Surrogate-model predictions

Crystal & Space group & System & Theory & Remark & Result \\
\hline
zircon-type HfSiO4 & - & Ge on the Hf sublattice directly beside one W atom in place of a host Hf atom & surrogate HSE06 & shallow levels aren't counted & transition level for -3/-4 relative to the VBM 6.72 eV \\
HfZrO4 & Pc & complex of C at an O site and P on the Zr site, an ordered alloy & surrogate HSE06 & - & pair binding energy for a Fermi level at the conduction band's bottom 0.05 eV \\
zinc-blende GaP & F-43m & Li_Ga substitution paired with Mg replacing a Ga atom & ML-predicted HSE06 & shallow levels aren't counted & E_C − ε(-2/-3) 1.15 eV \\
silicon & - & copper interstitial paired with a potassium atom at an interstitial site & ML-predicted HSE06 & - & neutral binding energy 0.33 eV \\
3C-SiC & - & Sc_Si-N_i complex & ML-HSE06 & shallow levels aren't counted & +1/0 level, VBM-referenced 0.65 eV \\
monoclinic hafnium oxide & - & vanadium at an interstitial site neighboring Lu on the Hf site & ML-HSE06 hybrid DFT & - & pair binding energy (energy cost of separating the pair) for Lu_Hf^- + vanadium_i^0 → (Lu_Hf–vanadium_i)^- 0.2 eV \\
zinc-blende InP & - & nearest-neighbor pair of N on the P site and a K atom occupying an In site & surrogate HSE06 & - & stabilization energy of the pair in K_In(-1) + N_P(0) → K_In–N_P(-1) 0.86 eV \\
wurtzite GaN & - & substitutional Ge on the Ga site next to interstitial Ga & ML-predicted HSE06 & - & binding energy (positive if they attract) (Ge_Ga(+1) + Ga_i(+3) → Ge_Ga–Ga_i(+4)) -1.53 eV \\